Estimates, from a fitted model

# ML-estimated thermal conductivity [W/(m K)]; ML-estimated melting point [K]; ML-estimated bulk modulus [GPa]
Sr2Hf(NCl)2 2.26, 1530, 72
Li₂NaGaF₆ 2.79, 1049, 52
AgSbO2 1.34, 944, 41.8
TbGa₃(BO₃)₄ 4.70, 1539, 179
RbAg5Te3 0.193, 1039, 34.6
Pr₆RuSb₂ 2.02, 1474, 54
SnGeTe3 1.22, 788, 28.3
Cs₂ClF₅ 0.59, 521, 15.1
GdOBiS2 1.92, 1477, 70
NaErTe₂ [R3̄m] 1.77, 1579, 32.1
SnCd₃Te₁.₉₄S₀.₀₆Cl₆ 0.53, 763, 22.5
CsYb₃MgSe₆ 0.96, 1592, 41.5
BrCl₅ 0.97, 189, 6.7
Cs₀.₂I₄SeTl₅.₈ 0.280, 713, 15.8
Zr₃Pd₃Sb₄ 2.97, 1704, 116
InBiS₃ 0.82, 1108, 43.7
Mg₂SiS₄ 2.45, 1506, 60
K₀.₀₅Na₀.₉₅SmTi₂O₆ 1.93, 1875, 164
Na₀.₂Cs₃.₈CdAs₁₄ 0.58, 846, 17.6
BaSrGeS₄ 1.03, 1493, 34.6
ErNiGe 14.2, 1749, 115
TlGe₇ 10.9, 695, 64
BaZn₂N₂ [P3̄m1] 3.84, 1470, 95
Mg(AsF6)2 1.99, 387, 16.0
Ge₂Ru 6.1, 1514, 169
W₀.₉Te₀.₁O₃ [P4/nmm] 7.1, 1562, 124
Sc₂SnO₅ [C2/c] 7.7, 2354, 172
LiY₀.₆₉Lu₀.₃₁F₄ [I4₁/a] 4.49, 1107, 83
AuInSe4 1.45, 919, 32.3
MgSiN₂Yb₀.₀₁₈₄Dy₀.₀₀₁₆O₀.₀₃ 18.4, 2141, 181
MoRu₂Se₆ 5.7, 1363, 56
ZrVSb 6.5, 1985, 117